Machine-learning estimates, not calculations

## scandium(0001)/B-terminated ditantalum boride (001) (CuAl2 type)
ML-estimated r²SCAN+rVV10 results
remark: this method has passed no lab check, and failed one on pairs that react
work of interfacial separation per unit area: 3.9 J/m2

## calcium(110)/calcium fluoride (110) interface
ML-estimated r²SCAN+rVV10 results
remark: this method failed a lab check: work of separation
interface separation energy: 1.27 J/m2

## NbRu(111)/osmium(0001) interface
ML-estimated r²SCAN+rVV10 results
interface separation energy: 5.13 J/m2

## SrPd$_{2}$(100)/silica(001) (P4$_{1}$2$_{1}$2) interface
ML-estimated r²SCAN+rVV10 results
remark: this method failed a lab check: work of separation
interface separation energy: 2.15 J/m2

## I4/mmm In(110) on Pnma SrCaGe(100)
ML-estimated r²SCAN+rVV10 results
remark: this method failed a lab check: work of separation
interface separation energy: 1.32 J/m2

## rhenium(0001)/sodium oxide (111) (antifluorite type)
ML-estimated r²SCAN+rVV10 results
remark: this method failed a lab check: a work of adhesion's change between two substrates
work of interfacial separation per unit area: 0.56 J/m2

## cesium(110)/chromia(0001) interface
ML-estimated r²SCAN+rVV10 results
remark: this method failed a lab check: work of separation
interface separation energy: 1.61 J/m2

## magnesium dititanate (001)/barium nickelate (10$\bar{1}$0) interface
ML-estimated r²SCAN+rVV10 results
interface separation energy: 0.91 J/m2

## thallium(0001)/titanium dioxide (110) (rutile structure)
ML-estimated r²SCAN+rVV10 results
remark: this method failed a lab check: a work of adhesion's change between two substrates
work of interfacial separation per unit area: 0.83 J/m2

## pentatantalum trisilicide (101)/AgScO$_{2}$(0001) interface
ML-estimated r²SCAN+rVV10 results
remark: this method failed a lab check: work of separation
interface separation energy: 3.3 J/m2

## Fm-3m Ni(111) on P21212 Pd7Se4(010)
ML-estimated r²SCAN+rVV10 results
interface separation energy: 2.73 J/m2

## indium(110)/Hf$_{2}$Te(001) interface
ML-estimated r²SCAN+rVV10 results
interface separation energy: 1.04 J/m2